Estimates for ideal, clean interfaces

* TaB₂ (10-12) [P6/mmm] deposited on SiB₃ (100) [Imma]: ML-predicted r2SCAN+rVV10 (remark: this method failed a lab check: work of separation) separation work 3.9 J m-2
* AgYTe₂ (100) [P-42₁m] deposited on SnTe (100) [Fm-3m]: ML-predicted r2SCAN+rVV10 separation work 0.6 J m-2